Estimates for ideal, clean interfaces

Formula	Theory	Remark	Interfacial work of separation [J m-2]
P6/mmm TaB2(0001) on Fd-3m CoCr2O4(111)	ML-predicted r²SCAN+rVV10	this method failed a lab check: work of separation	2.77